ML estimates for known or invented materials (not simulated directly).

At the ML-r2SCAN meta-GGA level, Bi3Cu on amorphous SiO2 (remark: a learned potential made the glass; this method failed a lab check) shows an effective work function of 4.09 eV.
According to ML-r2SCAN meta-GGA, the a-HfSiO₄/In₃Ni interface, with 7 interfacial O atoms per nm² (remark: a learned potential made the glass; this method failed a lab check) has an effective work function of 4.99 eV.
At the ML-r2SCAN meta-GGA level, the a-ZrO₂/crystalline Ti₃MoC₄ interface (remark: a learned potential made the glass; this method failed a lab check) shows an effective work function of 4.20 eV.
At the ML-r2SCAN meta-GGA level, the a-ZrO₂/FeZn interface, with 7 interfacial O atoms per nm² (remark: a learned potential made the glass; this method failed a lab check) shows an effective work function of 4.58 eV.
According to ML-r2SCAN meta-GGA, the a-HfO₂/NbV interface, with 4.5 interfacial O atoms per nm² (remark: a learned potential made the glass; this method failed a lab check) has an effective work function of 3.92 eV.
According to ML-r2SCAN meta-GGA, the a-HfO₂/largely disordered Al₃Cd interface, with 4.5 interfacial O atoms per nm² (remark: a learned potential made the glass; this method failed a lab check) has an effective work function of 3.50 eV.
At the ML-r2SCAN meta-GGA level, the a-SiO₂/Cd₃Si interface (remark: a learned potential made the glass; this method failed a lab check) shows an effective work function of 3.93 eV.
According to ML-r2SCAN meta-GGA, the a-Al₂O₃/AlBa interface (remark: a learned potential made the glass; this method failed a lab check) has an effective work function of 3.26 eV.
At the ML-r2SCAN meta-GGA level, the a-SiO₂/In₃Tc interface (remark: a learned potential made the glass; this method failed a lab check) shows an effective work function of 4.07 eV.
According to ML-r2SCAN meta-GGA, the a-SiO₂/ReSi interface (remark: a learned potential made the glass; this method failed a lab check) has an effective work function of 4.33 eV.
At the ML-r2SCAN meta-GGA level, the a-HfO₂/crystalline WSrC₂ interface (remark: a learned potential made the glass; this method failed a lab check) shows an effective work function of 3.64 eV.
At the ML-r2SCAN meta-GGA level, the a-SiO₂/Ta₃Ag interface (remark: a learned potential made the glass; this method failed a lab check) shows an effective work function of 3.88 eV.